ML-r²SCAN gives dititanium nitride/silicon(110), with Hf segregation an energy per unit interface area of 0.6 J/m^2.